These calculated values have been blurred a little, so none is exact

1. HfO2 in Pca21, Ti substituting for Hf beside N substituting for O: approximate HSE06 +3/+1 level, VBM-referenced 2.3 eV
2. monoclinic ZrO2 in P21/c, complex of the Si-on-Zr substitution and F on the O sublattice at nearest-neighbour separation: approximate HSE06 +1/-1 level, VBM-referenced 5.21 eV
3. bixbyite Y2O3, Zr substituting for Y adjacent to an extra H atom between lattice sites: approximate HSE06 ε(+2/0) above the valence band maximum 3.65 eV
4. 3C-SiC, O_C-O_C complex: approximate HSE06 transition level above valence band (+4/+2) 0.48 eV
5. HfZrO4 in Pc, yttrium at a hafnium site paired with yttrium in place of one hafnium atom, an ordered alloy: approximate HSE06 (remark: the host may rearrange around Y_Hf–Y_Hf(+1)) transition level above valence band (+1/0) 0.48 eV
6. c-Si, Zn at a Si site beside Te substituting for Si: approximate HSE06 ε(+1/0) referenced to the valence band edge 0.13 eV
7. α-Al2O3, C on Al's site next to Cl on O's site: approximate HSE06 (remark: C_Al–Cl_O can rearrange into a lower defect) transition level above valence band (+2/+1) 4.02 eV
8. wurtzite GaN in P63mc, complex of substitutional iron on the gallium sublattice and the nitrogen vacancy: approximate HSE06 energy of the 0/-1 transition above the valence band top 2.79 eV
9. β-Si3N4, Hf on Si's site next to interstitial O: approximate HSE06 thermodynamic 0/-2 level above the valence band 2.51 eV
10. β-Ga2O3, complex of beryllium replacing a gallium atom and calcium substituting for gallium: approximate HSE06 E(-1/-2) − E_VBM 1.58 eV
11. wurtzite AlN in P63mc, one O atom in place of a host N atom in the first coordination shell of S occupying one N site: approximate HSE06 (remark: at or just beyond a band edge in HSE06) E(0/-1) − E_VBM 6.04 eV
12. crystalline InGaZnO4, with Ga and Zn ordered in rows, Mg on Zn's site next to interstitial F: approximate HSE06 (remark: Mg_Zn–F_i can rearrange into a lower defect) thermodynamic charge transition level (0/-1) from the valence band 0.53 eV
13. sinoite (Si2N2O), C on N's site next to a vacancy of N: approximate HSE06 (remark: C_N–v_N can rearrange into a lower defect) ε(-1/-2) − E_V 4.47 eV
14. zinc-blende GaAs, Be_Ga-V_Ga pair: approximate HSE06 (remark: Be_Ga–v_Ga can rearrange into a lower defect) -3/-4 charge-state transition energy above the VBM 1.58 eV
15. tetragonal GeO2, H_i defect in the first coordination shell of As at a site normally held by Ge: approximate HSE06 transition level above valence band (+2/0) 3.12 eV
16. bulk 2H-WS2, 1NN complex of the Cl-on-S substitution with Cl substituting for S: approximate HSE06 (remark: Cl_S–Cl_S(+2) has its parts in two layers) ε(+2/+1) − E_V 0.45 eV